Please note that all values here are machine-learned estimates of the indicated method's results, not actual calculations or measurements. Some random noise has been added.

Based on ML-estimated DFT-HSE06, the binding energy (positive if they attract) (between neutral defects) for a pair made of a substitutional magnesium impurity at the silicon site and a substitutional fluorine impurity at the silicon site (Mg_Si–F_Si) in zinc blende SiGe (F-43m, an ordered alloy) is estimated at about 1.4 eV.
When diamond cubic Si (Fd-3m) containing an extra hafnium atom between lattice sites attached to a monovacancy with two S substituted in its first shell is treated with ML-estimated DFT-HSE06, the trapping energy (energy released when the neutral cluster binds one more neutral interstitial) is 2.87 eV.
As for the complex formed by gold at the silicon position and gallium at the germanium position in zincblende Si$_{0.5}$Ge$_{0.5}$ (chemically ordered alloy), the E$_b$ (neutral defects, > 0 is attractive) with ML-estimated DFT-HSE06 comes out at 0.9 eV.
The capture energy (drop in energy on adding one neutral interstitial to the neutral cluster) obtained with ML-estimated DFT-HSE06 for the defect in diamond cubic silicon made by adding sulfur at an interstitial site to a vacancy whose nearest neighbours include three Se is 2.01 eV.
The ML-estimated DFT-HSE06 data give the total vacancy-dopant binding energy for a dopant-vacancy complex of composition Ga3BeV in Ge (germanium) (remark: all defects neutral) as 2.74 eV.
[ML-estimated DFT-HSE06] The interstitial binding energy (relative to the existing neutral cluster and a distant neutral interstitial, positive if bound) for a vacancy whose nearest neighbours include three Se in Si with aluminum at an interstitial site attached is 2.3 eV.
Evaluating the Eb (neutral defects, isolated defects minus complex) for the Se_Si–Nb_i pair in zinc-blende Si0.5Ge0.5 (F-43m, atomically ordered alloy) with ML-estimated DFT-HSE06 gives 0.8 eV.
Property: binding energy Eb for neutral pair from neutral constituents (energy cost of separating the pair); system: interstitial B next to interstitial Co in zinc-blende SiGe (F-43m, an ordered alloy); ML-estimated DFT-HSE06 value: 2.16 eV.
The entry for interstitial sodium added to a vacant site bordered by one As in substitutional positions in diamond-cubic germanium records the ML-estimated DFT-HSE06 trapping energy (energy released when the neutral cluster binds one more neutral interstitial) as 1.4 eV.
Note on Al on Ge's site next to Bi on Ge's site in diamond-cubic Ge (Fd-3m): pairing energy (neutral pair from neutral constituents, positive if bound) with ML-estimated DFT-HSE06 is 1.2 eV.
Property: binding energy (positive if they attract) (between neutral defects); system: F on Ge's site next to interstitial W in zinc-blende SiGe (F-43m, an ordered alloy); ML-estimated DFT-HSE06 value: 1.95 eV.
Going by ML-estimated DFT-HSE06, the association energy (energy released on pairing) for neutral defects for C at a substitutional site paired with vanadium at a substitutional site in Si (silicon) should be about 1.42 eV.
With exchange and correlation described by ML-estimated DFT-HSE06, the interstitial binding energy (relative to the existing neutral cluster and a distant neutral interstitial, positive if bound) for the defect in diamond-cubic Ge (Fd-3m) made by adding an extra nitrogen atom between lattice sites to the vacancy-dopant cluster Se3V is 1.4 eV.
As for a C–Pd defect pair (C_{i}–Pd_{i}) in Si-I, the pairing energy (positive = bound) for neutral defects with ML-estimated DFT-HSE06 comes out at about 1.35 eV.
At the ML-estimated DFT-HSE06 level, the association energy (neutral pair from neutral constituents, > 0 is attractive) for interstitial Cl next to interstitial Cr in diamond cubic Si (Fd-3m) is 0.1 eV.
Applied to the zirconium interstitial trapped by the vacancy-centred Se4V cluster in diamond-cubic Ge (Fd-3m), ML-estimated DFT-HSE06 gives the interstitial detachment energy (cost of moving the added interstitial far from the cluster, all species neutral) as 2.1 eV.
Based on ML-estimated DFT-HSE06, the E_bind (positive = bound) for neutral defects for Na_{Ge}–W_{i} in zinc-blende Si0.5Ge0.5 (an ordered alloy) is estimated at about 2.35 eV.
Result for the Ru-Mo pair (Ru_Si–Moᵢ) in silicon-I, ML-estimated DFT-HSE06 level, binding energy (positive if they attract) (between neutral defects): about 2.12 eV.
